Estimates from a network trained on simulations (not calculations)

Calculations on a (3 1 0) slab of orthorhombic La₂SiO₅ (lanthanum monosilicate) [Cmc2₁, No. 36] with an ML model of the study of adsorption in HSE06 (starting from r2SCAN's structures) yield an adsorption energy of H by HSE06 of 0.71 eV.
With ML-RPBE, we obtain for the (120) surface of La2Pd2Pt6P [Amm2] an adsorption energy of H by RPBE of -0.62 eV.
With ML-RPBE, we obtain for the (20-21) surface of SrRu3O9 [P6/mmm] an adsorption energy of Cl by RPBE of 0.06 eV.
With an ML model of the study of adsorption in HSE06 (starting from r2SCAN's structures), we obtain for a (1 1 1) slab of cubic Mg1 Mo1 O6 Ra2 [Fm3̄m, No. 225] an adsorption energy of H by HSE06 of -0.16 eV.
With ML-RPBE, we obtain for a (1 0 1) slab of orthorhombic Al1 B4 [Pnnm, No. 58] an adsorption energy of H by RPBE of -0.63 eV.
Calculations on a (1 0 0) slab of orthorhombic Mn5 V3 Zr4 [Amm2, No. 38] with an ML model of the study of adsorption in HSE06+D4 (starting from r2SCAN's structures) yield an adsorption energy of OH by HSE06+D4 of -2.40 eV.
Calculations on a (2 0 1̄) slab of monoclinic Au3 Ca6 Sb1 [P2₁/m, No. 11] with ML-DFT-r2SCAN yield an adsorption energy of H by r2SCAN of -0.69 eV.
Calculations on a (1 1 2) slab of tetragonal C19 Ca4 Cr2 Ti30 [P4mm, No. 99] with an ML model of the study of adsorption in HSE06 (starting from r2SCAN's structures) yield an adsorption energy of H by HSE06 of -1.41 eV.
With ML-RPBE, we obtain for a (112̄0) slab of rhombohedral BaTiO₃ (barium titanium oxide) [R3c, No. 161] an adsorption energy of OH by RPBE of 0.85 eV.
With ML-RPBE, we obtain for a (0 0 1) slab of tetragonal Fe4 Rh1 Zr5 [P4/mmm, No. 123] an adsorption energy of S by RPBE of -3.34 eV.
Calculations on a (1 0 1̄) slab of monoclinic Al5 Au1 Co4 Fe1 Mn1 Te6 [C2/c, No. 15] with ML-RPBE yield an adsorption energy of H by RPBE of -0.23 eV.
Calculations on a (0 4 1) slab of orthorhombic Ag1 Ni1 Y1 [Cmcm, No. 63] with ML-DFT-r2SCAN yield an adsorption energy of CO by r2SCAN of -2.11 eV.
With an ML model of the study of adsorption in HSE06+D4 (starting from r2SCAN's structures), we obtain for a (101̄0) slab of trigonal Ac2 H2 Se1 Te1 [P3̄m1, No. 164] an adsorption energy of H by HSE06+D4 of 0.61 eV.
With an ML model of the study of adsorption in HSE06+D4 (starting from r2SCAN's structures), we obtain for a (1 1 2) slab of tetragonal Ca1 Cu2 Si2 [I4/mmm, No. 139] an adsorption energy of F by HSE06+D4 of -1.70 eV.
With ML-DFT-r2SCAN, we obtain for a (0 0 1) slab of monoclinic Hf1 Mo1 Pb1 Ta1 [C2/m, No. 12] an adsorption energy of OOH by r2SCAN of 4.21 eV.
With ML-RPBE, we obtain for a (1 1 0) slab of tetragonal As1 Mg1 Pt5 [P4/mmm, No. 123] an adsorption energy of O by RPBE of 0.96 eV.
Calculations on the (101) surface of Cr2GeO3 [P4/mmm] with an ML model of the study of adsorption in HSE06+D4 (starting from r2SCAN+rVV10's structures) yield an adsorption energy of CO by HSE06+D4 of -0.94 eV.
Calculations on a (0 1 1̄) slab of triclinic Au2 O2 S1 Zr3 [P1, No. 1] with ML-RPBE yield an adsorption energy of H by RPBE of -0.39 eV.
With ML-RPBE, we obtain for the (100) surface of Pr2Pt2In [P4/mbm] an adsorption energy of C by RPBE of 3.08 eV.
With an ML model of the study of adsorption in HSE06 (starting from r2SCAN's structures), we obtain for a (0 1 0) slab of monoclinic Ag1 Al3 Ba2 [Cm, No. 8] an adsorption energy of S by HSE06 of -2.72 eV.
Calculations on the (010) surface of Sr2Mg5Ag5 [Pmmm] with an ML model of the study of adsorption in HSE06+D4 (starting from r2SCAN's structures) yield an adsorption energy of O by HSE06+D4 of -2.21 eV.
Calculations on the (111) surface of Hf9Pd4Au [P4/mmm] with ML-DFT-r2SCAN yield an adsorption energy of F by r2SCAN of -2.91 eV.
With ML-RPBE, we obtain for a (1 1 4) slab of tetragonal As1 Be2 Co5 [I4/mmm, No. 139] an adsorption energy of CH3 by RPBE of 0.59 eV.
Calculations on a (3 1 1) slab of cubic MnS₂ (manganese disulphide) [Fd3̄m, No. 227] with ML-RPBE yield an adsorption energy of H by RPBE of -0.40 eV.